Output of a DFT surrogate for possibly hypothetical materials

solid solution of zinc in aluminum at a temperature of 400 K by ML-r²SCAN → grain boundary segregation free energy -0.2 eV
Ca5SeTe4 (C2/m, #12), T = 300 K by ML-r²SCAN → κ_L (isotopically pure) 6 W/m-K
interface between a-Sc0.9Nd0.1O1.29N0.14 and monolayer MoS2 by ML-r2SCAN with hybrid band edges (remark: a learned potential made the glass; this method failed a lab check; 4f levels left out) → conduction-band offset ΔE_c (insulator relative to the semiconductor) 2.9 eV
Ca5Zr5Nb4V6O40 (P-1, #2) by ML-r²SCAN → heat of formation -3.1 eV atom⁻¹
InGaAs (In content 81.25%)/InAsP (P content 75%) interface, coherently strained to (110)-oriented GaSb by ML-HSE06 with spin–orbit coupling (remark: this method failed a lab check) → valence-band edge of the first layer above that of the second layer 0.2 eV
Ba2Si3BAu6S12 (C2), neutral Ba vacancy, Ba-rich by ML-r2SCANh → formation energy E_f 6.6 eV
Fe2IrB (Cmcm), (171) surface by ML-RPBE → DFT (RPBE) adsorption energy for O* -0.5 eV
Pm-3m Ba3SnO(110) on a P-4m2 AlInP2(112) [zincblende (110)] substrate by ML-r2SCAN+rVV10 with HSE06 band edges (remark: this method failed a lab check) → Φ_Bn 0.8 eV
Cu2VO5 (P21/c) by ML-r2SCAN+U → predicted E_g 0.6 eV
(110)-oriented HfTh surface (Cmcm, #63) by ML-r²SCAN → workfunction 3.1 eV
Zn3CdSe4 (Pmn2_1, #31) by ML-HSE → predicted E_g 2.2 eV
Ta24Ga4.6Ba2.2O69.2 glass by ML-r2SCAN+rVV10 (remark: a learned potential made the glass) → modulus of elasticity in tension 85 GPa
(12-32)-oriented La2AuAl3 surface (R-3m, #166) by ML-r²SCAN → γ_surf 1.1 J m⁻²
Fr3Na2V3CuO10 (P-1), at 300 K by ML-r2SCAN+U → κ_L (isotopically pure) 0.8 W/m-K
KY(SO3)2 (Pnma, #62) by ML-r²SCAN → effective mass of electrons 3 m_e
face-centered cubic Pt, Ge in dilute solid solution by ML-r²SCAN → impurity solution energy relative to its pure element -0.7 eV
Zn4P6N12S (I-43m, #217), point defect Sn_S by ML-HSE (remark: further charges may be stable) → (+/0) defect level above the top of the valence band 2.0 eV
PtSn4/4H-SiC(0001) metal-semiconductor junction by ML-r²SCAN → interfacial energy 1.6 J m⁻²
silicon-arsenic-tellurium-sulfur glass (5 at.% Si, 7 at.% As, 20 at.% Te and 68 at.% S) by ML-r2SCAN+D3 (remark: a learned potential made the glass) → predicted E_g (without band tails) 1.5 eV
β-(Al0.75In0.25)2O3/β-(In0.25Ga0.75)2O3 interface, coherently strained to (010)-oriented β-AlIn0.5Ga0.5O3 by an ML model of a dielectric-dependent hybrid with spin–orbit coupling (remark: this method failed a lab check) → conduction-band edge of the second layer above that of the first layer -1.3 eV
ScPd14In (P4/mmm) by ML-r²SCAN → Drude plasma frequency 4.1 eV
Sc2ZrAs3 (I4/mmm, #139) by ML-r²SCAN → bulk modulus 104 GPa
BaMo2(PO4)2 (R-3) by ML-r2SCAN+U → predicted E_g 3.4 eV
Ba5Ti2Re2S13 (Cmcm, #63) by ML-HSE → heat of formation -1.7 eV atom⁻¹
Cs2UO2(P2O7) (Pmmn, #59), point defect C_O by ML-r2SCAN with HSE06 band edges (remark: further charges may be stable) → (+/0) defect level above the top of the valence band 2.2 eV
Ba3Si (P6_3/m, #176) by ML-r²SCAN → bulk modulus 14 GPa
MgGa2/ZnTe(110) metal-semiconductor junction by ML-r2SCAN with HSE06 band edges (remark: this method failed a lab check) → Φ_Bn 1.0 eV
Li3Zn2Al4 (P6_3/mmc, #194) by ML-r2SCAN, quasi-harmonic to first order → mean linear thermal expansion coefficient at 300 K from r2SCAN 21 10⁻⁶/K
C15H23NO5 (P1), (110) surface by ML-r²SCAN → valence band maximum below the vacuum level 5.6 eV
Co4IrNiAu2 (P-6m2, #187) by ML-r²SCAN → heat of formation 0.1 eV atom⁻¹
TiAl-terminated Ti3AlN(001) covered by Au(111) by ML-r2SCAN+rVV10 (remark: this method failed a lab check) → interfacial work of separation 3.4 J m⁻²
NiPb/a-HfO2 gate stack by ML-r²SCAN (remark: a learned potential made the glass; this method failed a lab check) → effective work function (EWF) 4.2 eV